Crystal	Space group	Functional	n-type DOS effective mass [m₀]
Sr2VO4	P21/c	ML-r2SCAN+U	8
CaBiTaO5	Pbca	ML-r²SCAN	1.3
Ag2GeICl3	I4mm	ML-r2SCAN+rVV10	0.8
Li2FeV(Sb2O7)2	P1	ML-r2SCAN+U	1.0
As8H16N2O3	P-1	ML-r2SCAN+rVV10	3
Rb3Ca2US6	C2/m	ML-r2SCAN+U	8
Mg3PbO4	C2/c	ML-r2SCAN+U	0.9
SrMgSbBr	R-3m	ML-r2SCAN+rVV10	1.0
SbNTe3	Pnma	ML-r2SCAN+rVV10	0.8
GdInF6	Fm-3m	ML-r²SCAN	0.7
ScOsH5	Cmcm	ML-r²SCAN	2.6
KAlTe2	I4/mcm	ML-r²SCAN	0.4
CaIn2Ga4Rh2Se12	I4	ML-r²SCAN	1.4
Ni2TiO5	P-1	ML-r2SCAN+U	4
Cs4Sr3Tl6Pt2S6	R-3m	ML-r2SCAN+rVV10	1.2
CsAg2RhI6	P1	ML-r²SCAN	3
Na2CeCdSe4	P2/m	ML-r²SCAN	28
C11H14Pa4O2	P1	ML-r2SCAN+rVV10	16
C9H11NO5	P-1	ML-r2SCAN+rVV10	7
C15H16N4O	P-1	ML-r2SCAN+rVV10	7
Na2MgPo2	Ibam	ML-r2SCAN+rVV10	0.15
Ra2Al6Cd2O13	I-4	ML-r2SCAN+rVV10	0.4
YAl3(LaO3)4	I41/a	ML-r²SCAN	1.7
LaBi3As3PF24	Fmmm	ML-r²SCAN	1.9
BaSr2CaPa2O9	P1	ML-r²SCAN	21
LaAcCrN4	P21/m	ML-r²SCAN	2.5
Be3Fe4Si3O12S	P-43n	ML-r2SCAN+U	4
CsCuSb	P4/nmm	ML-r2SCAN+rVV10	1.5
CuPdSbS3	P212121	ML-r²SCAN	1.2
FrFe(TeO4)2	P-3	ML-r2SCAN+U	4
sodium nitrate (NaNO3)	R3m	ML-r²SCAN	4
Na2Rb3NpO6	C2/m	ML-r²SCAN	34